Surrogate-model predictions

crystal	space group	case	theory	result
4H-SiC	-	substitutional gallium on the silicon site next to interstitial chromium	ML-estimated HSE06	binding energy (Ga$_{\mathrm{Si}}$′ + Cr$_{\mathrm{i}}^{×}$ → (Ga$_{\mathrm{Si}}$-Cr$_{\mathrm{i}}$)′, positive if bound) 0.21 eV
beta-Ga2O3	C2/m	F on O's site next to interstitial Ga	ML-HSE06	binding energy (F$_{\mathrm{O}}^{•}$ + Ga$_{\mathrm{i}}^{•}$ → (F$_{\mathrm{O}}$-Ga$_{\mathrm{i}}$)$^{••}$, positive if bound) -0.11 eV
α-quartz SiO$_2$	P3$_2$21	substitutional arsenic on the oxygen site next to interstitial copper	estimated HSE06	binding energy (Fermi level in the middle of the gap, positive if bound) 2.04 eV
C	Fd$\bar{3}$m	substitutional antimony next to interstitial chromium	estimated HSE06	binding energy (Fermi level in the middle of the gap, positive if bound) -0.27 eV
diamond cubic Si	Fd-3m	Ag on Si's site next to interstitial Cu	ML-predicted HSE06	binding energy (neutral defects, positive if bound) 1.23 eV
monoclinic ZrO$_2$	P2$_1$/c	substitutional barium on the zirconium site next to interstitial beryllium	estimated HSE06	binding energy (Ba$_{\mathrm{Zr}}^{×}$ + Be$_{\mathrm{i}}^{••}$ → (Ba$_{\mathrm{Zr}}$-Be$_{\mathrm{i}}$)$^{••}$, positive if bound) 0.4 eV
c-BN	-	interstitial chlorine next to the nitrogen self-interstitial	surrogate HSE06	binding energy (Fermi level at the valence band maximum, positive if bound) 0.38 eV
monoclinic HfO$_2$	P2$_1$/c	substitutional yttrium on the hafnium site next to interstitial lithium	surrogate HSE06	binding energy (Y$_{\mathrm{Hf}}^{×}$ + Li$_{\mathrm{i}}^{•}$ → (Y$_{\mathrm{Hf}}$-Li$_{\mathrm{i}}$)$^{•}$, positive if bound) 0.13 eV